ML estimates for materials that may not exist (not calculations).

ML-r2SCAN+rVV10 run on Heusler Ni2TiSn finished: ħω_p = 3.72 eV
ML-r2SCAN meta-GGA run on UTeC2 (space group Pnma, no. 62) finished: ħω_p = 1.18 eV
ML-r2SCAN meta-GGA run on Sc3NiAs4 (space group P2/m, no. 10) finished: ħω_p = 3.25 eV
ML-r2SCAN meta-GGA run on Sr2Pt4InGe3 (space group P-4m2, no. 115) finished: ħω_p = 4.65 eV